| formula | space group | method | remark | result |
|---|---|---|---|---|
| MgSbTe | P213 | ML-r2SCAN shifted to the HSE06 gap | - | long-wavelength index of refraction 3.39 |
| Al4Zn2LaSi | P4/nmm | ML-r²SCAN | - | wavelength of the reflectance dip 546 nm |
| Fm-3m Al(100) on Pnma Sr2Si(001) | - | ML-r2SCAN+rVV10 with HSE06 band edges | this method failed a lab check | φBp 0.38 eV |
| InNiGd | Pnma | ML-r²SCAN | - | small-sphere absorption in water over the 700–1350 nm range 5.52 μm²/μm³ |